Source of all values: a machine-learned model estimating the named method's output, not calculations or measurements. Some random noise has been added.

Property: relaxed work of separation; system: Ir(001) bonded to β-gallia-type Al2O3(100) with C at 0.67 monolayer coverage in between (remark: not checked against measurements); estimated r2SCAN value: 0.1 J/m².
The estimated r2SCAN+rVV10 value of the relaxed separation work for a layer of TiN(001) on a substrate of FeB-type HfSi(111) with 8.3 F atoms per square nanometre sandwiched between them (remark: this method has passed no lab check, and failed one on pairs that react) is about 1.16 J/m2.
The estimated r2SCAN+rVV10 data give the relaxed work of separation for TiN(001) bonded to Hf-ended HfB2(0001) (aluminium diboride structure) with 1.1e15 atoms/cm² of B in between (remark: this method has passed no lab check, and failed one on pairs that react) as 2.89 J/m2.
System: the TiAl(101)/polar orthorhombic hafnia-type ZrO2(210) junction incorporating Cl at 0.19 monolayer coverage (remark: not checked against measurements); functional: estimated r2SCAN; interfacial work of separation: 0.56 J/m2.
Property: relaxed film-substrate work of separation; system: the Ta(110)/N-ended ε-Fe2N-type Ta2N(-12-11) boundary decorated with 3.9e14 atoms/cm² of Cr (remark: this method has passed no lab check, and failed one on pairs that react); estimated r2SCAN+rVV10 value: 4.5 J/m2.
Going by estimated r2SCAN+rVV10, the relaxed separation work (lower of the values for leaving the impurity on the film or on the substrate) for Sn(100) bonded to W-ended W2B(001) (CuAl2 structure) with 13.5 S atoms per square nanometre in between (remark: this method has passed no lab check, and failed one on pairs that react) should be 0.71 J/m².
In estimated r2SCAN+rVV10, the impurity-modified work of separation associated with the Sn(100)-on-Ni2B(101) (CuAl2 structure) interface carrying 3.8 atoms of S per square nanometre (remark: this method has passed no lab check, and failed one on pairs that react) is 1.04 J/m².
The estimated r2SCAN+rVV10 prediction for the relaxed work of separation (cost per unit area of detaching the film, with the impurity on the more favourable face) of fluorite-type CaF2(111) covered first with Cl at an areal density of 2.6 nm^-2 and then with Mg(0001) (remark: this method failed a lab check: a work of adhesion's change between two substrates) is 0.1 J/m².
With the estimated r2SCAN functional, the relaxed interfacial work of separation for an overlayer of Sn(100) on Co-ended FeSi-type CoSi(111) with 5.3e14 atoms/cm² of Mg at the buried interface (remark: not checked against measurements) works out to 1.5 J/m2.
